## LiBSe2 in P21
ML-HSE06 results
estimated VBM–CBM gap: 2.79 eV

## non-crystalline Si0.6Hf0.4O0.8N0.8
ML-r2SCAN with HSE06's shift results
remark: a learned potential made the glass; this method failed a lab check
estimated band gap energy by the Tauc method: 3.98 eV

## non-crystalline Ge49As13Se38
ML-r2SCAN+D3 results
remark: a learned potential made the glass
E_form: -0.05 eV/atom

## Fr2H33C30O7 in P63mc
ML-r2SCAN+rVV10 results
electron effective mass m*: 9.4 m_0

## ZnO–In0.1875Ga0.8125N heterointerface on a (0001) GaN substrate
ML-HSE06+SOC results
remark: this method failed a lab check
valence band offset ΔE_v (positive if lower in the second layer): -0.11 eV

## SnBi2Te4 bilayer
ML-r2SCAN+rVV10 results
remark: this method failed a lab check
reversible work of separation per unit interface area: 0.310 J m⁻²

## dysprosium nickel manganese oxide Dy2NiMnO6 in Pbcm
ML-r2SCAN+U results
ΔH_f: -2.89 eV/atom

## magnesium zinc cadmium oxide Mg2Zn4Cd3O9 in P3
ML-r2SCAN+rVV10 results
ΔH_f: -1.78 eV/atom

## Mo-Ir-Pt compound Mo2IrPt in Fm-3m
ML-r2SCAN results
free-carrier plasma frequency: 6.86 eV

## Co16GeAl15 in Cmmm
ML-r2SCAN results
B_0: 186 GPa

## CaMg8Sn4 in I4/mmm, (001) surface
ML-r2SCAN results
surface formation energy: 0.56 J m⁻²

## Li3AgO2 in Ibam, N on O's site
ML-r2SCAN with HSE06 band edges results
remark: further charges may be stable
E(0/1-) - E_VBM: 1.31 eV

## Pd(001) on a pseudobrookite-structured Ta3N5(110) substrate
ML-r2SCAN+rVV10 with HSE06 band edges results
barrier height Φ_Bn: 0.82 eV

## La3Y4In3Sn6Sb8 in I-4m2
ML-r2SCAN+rVV10 results
shear modulus: 36.8 GPa

## MgHg3Se4 in P-43m, Se on Hg's site
ML-r2SCAN+rVV10 with HSE06 band edges results
remark: further charges may be stable
E(1+/0) - E_VBM: 0.36 eV

## amorphous Sb54Zn21Ge13Al12 oxide
ML-r2SCAN results
remark: a learned potential made the glass
total dielectric constant (electronic + ionic): 12.9

## ordered Lu2Se2.625S0.375 in P-62m, B replacing Lu, in the growth that favours it most
ML-r2SCAN with HSE06 band edges results
remark: further charges may be stable
formation energy (E_F = E_g/2): 1.93 eV

## non-crystalline As11Te62Se27
ML-r2SCAN+rVV10 results
remark: a learned potential made the glass
Young's modulus: 17.7 GPa

## TiSn4C3F32 in P-1
ML-r2SCAN+rVV10 results
hole effective mass m_p*: 44 m_0

## CaSO4 in P21/c, neutral O vacancy defect, O-rich
ML-r2SCAN+rVV10 results
E_form: 3.00 eV

## Sr-Al-Zn-Ag compound SrAl6Zn2Ag2 in Cmcm
ML-r2SCAN results
estimated VBM–CBM gap: 0.00 eV

## GaAs0.4375Sb0.5625–Zn0.3125Mg0.6875Se0.0625Te0.9375 heterointerface on a (110) GaSb substrate
ML-HSE06+SOC results
remark: this method failed a lab check
conduction band offset ΔE_c (positive if lower in the first layer): 1.27 eV

## Ni3Sn2O5(OH)4(10-10) slab in P31m
ML-r2SCAN+U+rVV10 results
ionization potential: 5.72 eV

## SiPo2 in I-42d
ML-HSE06 results
ion-clamped dielectric constant: 11.5